Values estimated by a neural network for materials that may not exist.

formula	space group	theory	predicted onset above band gap [eV]
RbH2AsO3Se	Cm	ML-r²SCAN shifted to the HSE06 gap	0.15
CaFe2O4-type SrY2O4	-	ML-r²SCAN shifted to the HSE06 gap	0.53
KClN2F2	Cmcm	ML-r²SCAN shifted to the HSE06 gap	0.17
Sc11Nb3O24	P1	ML-r²SCAN shifted to the HSE06 gap	0.12
Na2ZnSe2	Ibam	ML-r²SCAN shifted to the HSE06 gap	0.10
CaGeS2	P21/m	ML-r²SCAN+rVV10 shifted to the HSE06 gap	0.02
LiAc2AgTe6	I4/mmm	ML-r²SCAN+U shifted to the HSE06 gap	0.46
SrInSi5O2N7	C2/c	ML-r²SCAN shifted to the HSE06 gap	0.56